Output of a DFT surrogate for real and hypothetical materials (not simulated directly):

[ML-r²SCAN+rVV10] CoAl(110) in contact with Sr-terminated SrHfO3(101) (remark: this method failed a lab check): reversible work per unit area to separate the interface into two free surfaces = 1.21 J/m2
[ML-r²SCAN+rVV10] K(110) in contact with KBr(001) (remark: this method failed a lab check): reversible work per unit area to separate the interface into two free surfaces = 0.19 J/m2
[ML-r²SCAN+rVV10] Os(0001) in contact with B-terminated TiB2(0001) (remark: this method failed a lab check): reversible work per unit area to separate the interface into two free surfaces = 5.26 J/m2
[ML-r²SCAN+rVV10] RuAl(110) in contact with BaO(001) (remark: this method failed a lab check): reversible work per unit area to separate the interface into two free surfaces = 1.05 J/m2
[ML-r²SCAN+rVV10] Cu(001) in contact with tetragonal zirconia-structured ZrO2(101) (remark: this method failed a lab check): reversible work per unit area to separate the interface into two free surfaces = 1.05 J/m2
[ML-r²SCAN+rVV10] Sb(0001) on LaScO3(010) (orthorhombic perovskite structure) (remark: this method failed a lab check): reversible work per unit area to separate the interface into two free surfaces = 0.79 J/m2
[ML-r²SCAN+rVV10] Ba(110) in contact with HfSi2(101) (remark: this method failed a lab check): reversible work per unit area to separate the interface into two free surfaces = 1.87 J/m2
[ML-r²SCAN+rVV10] RuAl(110) in contact with GaN(10−10) (remark: this method failed a lab check): reversible work per unit area to separate the interface into two free surfaces = 2.40 J/m2
[ML-r²SCAN+rVV10] Al(111) in contact with WC-terminated W2C(110) (remark: this method failed a lab check): reversible work per unit area to separate the interface into two free surfaces = 3.53 J/m2
[ML-r²SCAN+rVV10] Rh(111) in contact with NaTaO3(001) (remark: this method failed a lab check): reversible work per unit area to separate the interface into two free surfaces = 1.16 J/m2
[ML-r²SCAN+rVV10] K(110) in contact with BaO(110) (remark: this method failed a lab check): reversible work per unit area to separate the interface into two free surfaces = 0.54 J/m2
[ML-r²SCAN+rVV10] Sb(0001) in contact with Ta3N5(110) (remark: this method failed a lab check): reversible work per unit area to separate the interface into two free surfaces = 0.48 J/m2
[ML-r²SCAN+rVV10] Nb(110) in contact with ScB2(10−11) (remark: this method failed a lab check): reversible work per unit area to separate the interface into two free surfaces = 3.82 J/m2
[ML-r²SCAN+rVV10] Ir(111) in contact with WSi2(001) (remark: this method failed a lab check): reversible work per unit area to separate the interface into two free surfaces = 4.97 J/m2
[ML-r²SCAN+rVV10] Os(0001) in contact with LiF(001) (remark: this method failed a lab check): reversible work per unit area to separate the interface into two free surfaces = 0.39 J/m2
[ML-r²SCAN+rVV10] CuAu(101) in contact with AlF3(01−12) (remark: this method failed a lab check): reversible work per unit area to separate the interface into two free surfaces = 0.38 J/m2